Values estimated by a neural network for known or invented materials (not simulated directly).

According to ML-r2SCAN+rVV10, NaCuReCl6 (P2_1, no. 4) has a ΔH_f of -1.1 eV per atom.

At the ML-r2SCAN+rVV10 level, AgC8H16O4U (I4, no. 79) shows a ΔH_f of -0.5 eV per atom.

According to ML-r2SCAN+rVV10, monolayer WS2 on PtTe2 has an unrelaxed work of separation W_sep of 0.3 J/m².

According to ML-r2SCAN with HSE06 band edges, a Cr dopant on a Ga site (CrGa) in Zn4Ga3Ge3As5 (Ccc2, no. 37) (remark: further charges may be stable) has an E(1-/0) - E_VBM of 0.3 eV.

At the ML-r2SCAN+rVV10 level, a film of Pd(001) on B-terminated CuAl2-structured W2B(001) (remark: this method failed a lab check) shows a work of interfacial separation per unit area of 4.4 J/m².

According to ML-DD-RSH-CAM, a vacant As site (VAs) in Ca3Al2As4 (C2/c, no. 15) (remark: further charges may be stable) has an E(1-/0) - E_VBM of 1.3 eV.

According to ML-r2SCAN with HSE06 band edges, the GaN(000-1)/Zr3Cu4Si2 interface (remark: this method failed a lab check) has an n-type barrier height of 0.8 eV.

According to ML-RPBE, a (311)-oriented YNi4La surface (F-43m, no. 216) has an adsorption energy of CO calculated with the RPBE functional of -2.3 eV.